ML estimates for possibly hypothetical materials (not calculations)

Q: What does ML-r2SCAN+rVV10 give for K2CeU2S6 in C2/m?
A: The modulus of rigidity (G) is 20.1 GPa.

Q: What does ML-r2SCAN+rVV10 give for Cd4Cu2Ge3Te6Se3 in R3m?
A: The modulus of rigidity (G) is 16.9 GPa.

Task: estimate the ML-r2SCAN+rVV10 result for C18H38N4O7 in C2.
Answer: modulus of rigidity (G) 6.9 GPa

Task: estimate the ML-DFT (r2SCAN) result for Ca₃GeC₂N₂ in R-3m.
Answer: modulus of rigidity (G) 38.0 GPa